Zr8Sn3H10Ir3 (#12) by ML-r2SCAN, from the Fermi surface => mean plasma frequency 2.40 eV
Hg3Cs3S (P21/m) by ML-r²SCAN => resistivity at 300 K 125 μΩ cm
Rh2Ag (#164), (10-12) facet by ML-r²SCAN => work function 4.69 eV
amorphous Ge39As12Se49 by ML-r2SCAN with HSE06's shift (remark: a learned potential made the glass; this method failed a lab check) => estimated Tauc gap 1.05 eV
Tl (0001)/ML h-BN contact by ML-r2SCAN+rVV10 => unrelaxed work of separation 0.28 J/m²
CdAlBiS (#160), (11-20) facet by ML-r2SCAN+rVV10 => surface energy 0.50 J/m²
RbCaAsO4 (Cmcm), (101) surface by ML-r²SCAN => ionization potential 5.35 eV
Nb11WB12 (P-4) by ML-r²SCAN => bulk modulus 281 GPa
48TeO2–33MgO–19ZrO2 glass (mol%) by ML-r2SCAN+rVV10 (remark: a learned potential made the glass) => formation energy -2.13 eV/atom
Pb2Si23O47(O2) (#1) by ML-r²SCAN => mean electron effective mass 9.3 electron masses
Zn2Ga8Sn (#65), (151) facet by ML-r²SCAN => surface energy 0.46 J/m²
Y0.5Bi0.5ScO3/Sr0.5Ca0.5TiO3 on LaAl0.5Ga0.5O3(001) by an ML model of a dielectric-dependent hybrid + SOC (remark: this method failed a lab check) => hole barrier from the first layer into the second 1.06 eV